Surrogate-model predictions for possibly hypothetical materials (not first-principles results)

ML-r²SCAN+rVV10 run on Mn5Se7 [C2/m] finished: predicted band gap = 0.00 eV
ML-r2SCAN run on LiV4AlSn2 [I4/mcm] finished: predicted band gap = 0.00 eV
ML-r2SCAN run on NiMn₃As₂ [Pmc2₁] finished: predicted band gap = 0.00 eV
ML-r²SCANh run on SrAu2S2 [I41/amd] finished: predicted band gap = 2.59 eV